{"compound": "hexagonal Ir2Al2As2Te", "space_group": "No. 194", "system": "neutral Te vacancy (VTe), in the tellurium-rich limit", "method": "ML-r2SCAN+rVV10", "energy of formation [eV]": 2.06}